Surrogate-model predictions (not first-principles results)

When Ca2Ge9RaTe12 (space group Pc) is calculated with ML-r²SCAN+rVV10 shifted to the HSE06 gap, the absorption threshold for vertical transitions at α = 10 μm⁻¹ is 1.57 eV.

We ran ML-r²SCAN+rVV10 shifted to the HSE06 gap on Ra3CuO4 (space group P4/nmm) and found that its absorption threshold for vertical transitions at α = 10 μm⁻¹ is 3.05 eV.

When ZnNd2NbO6 (space group P21/c) is calculated with ML-r²SCAN shifted to the HSE06 gap, the absorption threshold for vertical transitions at α = 10 μm⁻¹ is 2.33 eV.

When CdGa4MnS8 (space group P-4) is calculated with ML-r²SCAN shifted to the HSE06 gap, the absorption threshold for vertical transitions at α = 10 μm⁻¹ is 4.18 eV.

When Cl6HfIn2 (space group C2) is calculated with ML-r²SCAN+rVV10 shifted to the HSE06 gap, the absorption threshold for vertical transitions at α = 10 μm⁻¹ is 4.09 eV.

When GaO3V (space group P6_3/mmc) is calculated with ML-r²SCAN+U shifted to the HSE06 gap, the absorption threshold for vertical transitions at α = 10 μm⁻¹ is 4.20 eV.

We ran ML-r²SCAN shifted to the HSE06 gap on O3PRb (space group Pbcm) and found that its absorption threshold for vertical transitions at α = 10 μm⁻¹ is 8.89 eV.

We ran ML-r²SCAN+rVV10 shifted to the HSE06 gap on C7H7N3O6 (space group P-1) and found that its absorption threshold for vertical transitions at α = 10 μm⁻¹ is 3.71 eV.

We ran ML-r²SCAN shifted to the HSE06 gap on CClEuN2 (space group P2_1/m) and found that its absorption threshold for vertical transitions at α = 10 μm⁻¹ is 1.69 eV.

We ran ML-r²SCAN shifted to the HSE06 gap on BaF3 (space group Pmmn) and found that its absorption threshold for vertical transitions at α = 10 μm⁻¹ is 3.50 eV.

When BBeF5 (space group C2/c) is calculated with ML-r²SCAN shifted to the HSE06 gap, the absorption threshold for vertical transitions at α = 10 μm⁻¹ is 10.62 eV.

When Bi6O20Sb4Sr (space group P-1) is calculated with ML-r²SCAN shifted to the HSE06 gap, the absorption threshold for vertical transitions at α = 10 μm⁻¹ is 4.61 eV.